# Predictions of a model fitted to DFT for known or invented materials

an ML model of a learned potential gives amorphous S₅₄Ge₃₃Si₁₃ a density of 2.82 g/cm³.
ML-r2SCAN gives Pt7Cu on GaAs(001) an interface energy of -0.18 J/m².
an ML model of a dielectric-dependent hybrid+SOC gives the interface of β-(Al₀.₃₇₅Ga₀.₆₂₅)₂O₃ with β-LuGaO₃ grown on β-Al₀.₅Ga₁.₅O₃(001) (remark: this method failed a lab check) a hole barrier from the first layer into the second of -0.32 eV.
ML-HSE06 gives C on Te's site in Ca2Te2S [P4] (remark: further charges may be stable) a transition level above valence band (0/-1) of 0.82 eV.
ML-r²SCAN+rVV10 gives amorphous SnO₂-Ga₂O₃-SiO₂ (molar ratio 67.5:22.7:9.8) (remark: a learned potential made the glass) a Young's modulus of 123 GPa.
ML-r2SCAN gives the (110) surface of TiCdAl2As4 [I-4] an ionization potential of 5.41 eV.
ML-r²SCAN+rVV10 with HSE06 band edges gives Fm-3m Co(111) on Fm-3m LiI(100) (remark: this method failed a lab check) an electron barrier of 2.32 eV.
ML-r²SCAN+rVV10 gives HgLi₂Se₄Si [I4̄] a predicted band gap of 2.19 eV.
ML-r2SCAN gives Ga₉Rh₂Sc [I4/m] a bulk modulus of 97 GPa.
ML-r2SCAN gives largely disordered HfLu on amorphous hafnium oxide, interfacial oxygen 2 nm⁻² (remark: a learned potential made the glass) a unrelaxed work of separation of 4.47 J/m².
ML-LDA gives BiClO [P4/nmm] a shear modulus of 35.4 GPa.
ML-r2SCAN predicts that BaGa2As2O7 [Ima2] has a static permittivity of 9.1.